Surrogate-model predictions

* Fm$\bar{3}$m InTe(100) on a Fd$\bar{3}$m ZnAl$_2$S$_4$(100) substrate: ML-predicted r2SCAN+rVV10 (remark: this method failed a lab check: work of separation) W$_{sep}$ 0.3 J/m²
* P21/m ZrTe3(10-1) on Pm-3m MgAu(111): ML-predicted r2SCAN+rVV10 W$_{sep}$ 1.2 J/m²
* Im$\bar{3}$m Mo(110) on an I4/mmm NbGa$_3$(101) substrate: ML-predicted r2SCAN+rVV10 W$_{sep}$ 4 J/m²
* I4$_1$/amd Sn(100) on a P4/mmm TiAl(101) substrate: ML-predicted r2SCAN+rVV10 W$_{sep}$ 2.2 J/m²
* P4/mmm MnPt(110) on a Pnma Bi$_2$S$_3$(100) substrate: ML-predicted r2SCAN+rVV10 (remark: this method failed a lab check: work of separation) W$_{sep}$ 1.4 J/m²
* Pa$\bar{3}$ ZnSe$_2$(110) on a R$\bar{3}$m KYS$_2$(10$\bar{1}$4) substrate: ML-predicted r2SCAN+rVV10 W$_{sep}$ 0.5 J/m²
* CuInSe₂(110) (I4̄2d) deposited on Tl₂PtCl₆(100) (Fm3̄m): ML-predicted r2SCAN+rVV10 W$_{sep}$ 0.3 J/m²
* P4$_1$32 Nb$_3$Al$_2$C(100) on a Pm$\bar{3}$m CoAl(110) substrate: ML-predicted r2SCAN+rVV10 W$_{sep}$ 3.7 J/m²
* Im$\bar{3}$m W(110) on a Fm$\bar{3}$m Ag(110) substrate: ML-predicted r2SCAN+rVV10 W$_{sep}$ 2.9 J/m²
* Pnma MoGe$_2$(100) on a P6$_3$mc BeO(10$\bar{1}$0) substrate: ML-predicted r2SCAN+rVV10 (remark: this method failed a lab check: work of separation) W$_{sep}$ 0.5 J/m²
* P4$_3$2$_1$2 Cu$_2$S(100) on a Pnma MoO$_3$(100) substrate: ML-predicted r2SCAN+rVV10 W$_{sep}$ 0.5 J/m²
* P6$_3$/mmc Co(10$\bar{1}$0) on a Fm$\bar{3}$m Rh(110) substrate: ML-predicted r2SCAN+rVV10 W$_{sep}$ 3.9 J/m²
* Fd$\bar{3}$m YNi$_2$(100) on a Pm$\bar{3}$m YMg(100) substrate: ML-predicted r2SCAN+rVV10 W$_{sep}$ 2.6 J/m²
* P4/nmm InBi(102) on a R$\bar{3}$m KTbS$_2$(10$\bar{1}$4) substrate: ML-predicted r2SCAN+rVV10 (remark: this method failed a lab check: work of separation) W$_{sep}$ 0.4 J/m²
* P6$_3$/mmc TlInS$_2$(10$\bar{1}$2) on a F$\bar{4}$3m AlP(110) substrate: ML-predicted r2SCAN+rVV10 W$_{sep}$ 1 J/m²
* Pm$\bar{3}$m BaNbO$_3$(111) on a Fm$\bar{3}$m CaF$_2$(111) substrate: ML-predicted r2SCAN+rVV10 (remark: this method failed a lab check: work of separation) W$_{sep}$ 0.8 J/m²